Approximate values from a learned model for materials that may not exist (not first-principles results):

Q: What does ML-DFT-r2SCAN give for cubic Fe4 Si3 Zr1 (Im3̄m)?
A: The shear modulus G is 157 GPa.

Task: estimate the ML-r²SCAN+U result for monoclinic Cl6 In1 Li1 U1 (C2/c).
Answer: effective mass of holes 4 m_0

Q: What does ML-DFT-r2SCAN give for monoclinic Ba1 Nb3 O18 Pa3 Sr2 (P2₁)?
A: The static k value is 35.

Q: What does ML-r²SCAN+rVV10 with HSE06 band edges give for the Pd_Si defect in monoclinic S1 Se1 Si1 (C2/m) (remark: further charges may be stable)?
A: The acceptor level (-/0) above E_v is 1.6 eV.